Surrogate-model predictions

the TaSi2(10-10) [P6422]/InSb(100) [F-43m] interface was studied in ML-predicted r2SCAN+rVV10 (remark: this method failed a lab check: work of separation), where its work of separation equals 1.8 J/m².
Within ML-predicted r2SCAN+rVV10, Cmmm Ta5B6(010) on I4/mcm RbN3(001) (remark: this method failed a lab check: work of separation) is found to have a work of separation of 2.2 J/m².
the ScAl3N4(010) [Cm] [wurtzite (11-20)]/Ta2O5(100) [C2/c] interface was studied in ML-predicted r2SCAN+rVV10, where its work of separation equals 2.7 J/m².
Within ML-predicted r2SCAN+rVV10, P21/c MoO2(10-1) on Fd-3m YPt2(111) is found to have a work of separation of 3.3 J/m².